README: all listed values are machine-learned estimates of what the stated method would give and should not be cited as calculations or measurements. Some random noise has been added.

The impurity-modified work of separation that estimated r2SCAN+rVV10 assigns to a layer of Ru(0001) on a substrate of Pd-ended delafossite-type PdCoO2(0001) with Cr at 14.6 atoms per nm² sandwiched between them (remark: this method has passed no lab check, and failed one on pairs that react) is 5.9 J/m².
Evaluating the relaxed separation work (lower of the values for leaving the impurity on the film or on the substrate) for the Na(110)-on-TiO2-ended SrTiO3(001) (cubic perovskite structure) interface carrying S at 11.5 atoms per nm² (remark: not checked against measurements) with estimated r2SCAN gives about 0.4 J/m2.
Property: relaxed adhesion energy (work per area to split the interface, minimized over which surface keeps the impurity); system: the NiAl(110)/Co2Si-type Ni2Si(210) interface with 2.4e14 P atoms per square centimetre (remark: this method has passed no lab check, and failed one on pairs that react); estimated r2SCAN+rVV10 value: 2.6 J/m².
Note that the estimated r2SCAN+rVV10 relaxed separation work (lower of the values for leaving the impurity on the film or on the substrate) for the Cu(111)/Pd2Si(0001) (Fe2P structure) stack with F at a coverage of 0.57 ML between the layers (remark: this method has passed no lab check, and failed one on pairs that react) is about 0.9 J/m².
For the Sn(100)/NbO(110) (niobium monoxide structure) stack with a sheet density of 1.1e15 B atoms per cm² between the layers (remark: this method has passed no lab check, and failed one on pairs that react), estimated r2SCAN+rVV10 gives the interfacial work of separation (both surfaces relaxed, impurity retained by the one that binds it more strongly) as about 1.4 J/m2.
At the estimated r2SCAN+rVV10 level, the relaxed work of separation (cost per unit area of detaching the film, with the impurity on the more favourable face) for the Sn(100)/ZrSiO4(101) (zircon structure) stack with 11.3 atoms/nm² of Al between the layers (remark: this method failed a lab check: a work of adhesion's change between two substrates) is about 1.1 J/m2.
Here the relaxed separation work for Ru-ended caesium chloride-type RuSi(111) covered first with O impurities at 3.4e14 cm⁻² and then with Au(001) (remark: not checked against measurements) is given by estimated r2SCAN as 1.4 J/m2.
Estimated r2SCAN+rVV10 | orthorhombic perovskite-type NaTaO3(120) coated with Pd(001), with B at an areal density of 13.7 nm^-2 at the boundary (remark: this method failed a lab check: a work of adhesion's change between two substrates) | work of separation | 1.3 J/m2
The estimated r2SCAN+rVV10 result for the relaxed separation energy per unit area of Al3Sc(111) in contact with VSi-ended A15-type V3Si(001) across an interface containing 0.50 ML of Cl (remark: this method has passed no lab check, and failed one on pairs that react) is 0.8 J/m2.
System: Nb-ended NbB2(0001) (aluminium diboride structure) coated with Sb(0001), with a sheet density of 1.8e14 N atoms per cm² at the boundary (remark: this method has passed no lab check, and failed one on pairs that react); functional: estimated r2SCAN+rVV10; relaxed film-substrate work of separation: 1.8 J/m².
Within estimated r2SCAN+rVV10, the relaxed work of adhesion for the Re(0001)/X1 oxyorthosilicate-type La2SiO5(-101) interface after the addition of S at a dose of 2.8e14 cm^-2 (remark: this method failed a lab check: a work of adhesion's change between two substrates) comes to 0.9 J/m2.
Density functional theory with estimated r2SCAN+rVV10 puts the interfacial work of separation for the Mo(110)/polar orthorhombic hafnia-type ZrO2(210) boundary decorated with 7.8e14 Cl atoms per square centimetre (remark: this method failed a lab check: a work of adhesion's change between two substrates) at 0.4 J/m².
The estimated r2SCAN work of separation (relaxed, with the impurity staying on whichever surface gives the lower energy) for the Cu3Au(111)/VB(101) (CrB structure) boundary decorated with 7.4 atoms/nm² of F (remark: not checked against measurements) is 0.6 J/m2.
The separation energy per unit area (after relaxation, impurity kept on the side that minimizes the energy) that estimated r2SCAN+rVV10 assigns to Al(111) bonded to Hf-ended HfB2(0001) (aluminium diboride structure) with Si at a dose of 6.7e14 cm^-2 in between (remark: this method has passed no lab check, and failed one on pairs that react) is about 2.1 J/m².
